Estimated by a model fitted to DFT

hexagonal C(0001) on antifluorite Be2C(111) was studied in ML-r2SCAN+rVV10 (remark: this method failed a lab check: work of separation), where its work of separation (WoS) equals 0.39 J/m^2.